Output of a DFT surrogate for materials that may not exist (not simulated directly)

With ML-DFT (r2SCAN), we obtain for Ga5Ru4Au [P-3m1] a formation energy of -0.28 eV per atom.

With ML-hybrid DFT (HSE06), we obtain for a neutral O vacancy in MoRb2O4 [Fd-3m] (O-rich conditions) a ΔE_f of 4.96 eV.

Calculations on Sm3Si2O8Cl [Pnma] with ML-r2SCAN, averaged at 300 K, over all directions yield an average effective mass of holes of 3.7 mₑ.

With ML-DFT (r2SCAN), we obtain for Zr5Si3 [I4/mcm] (remark: without LO-TO splitting) a top zone-centre optical mode of 383 cm^-1.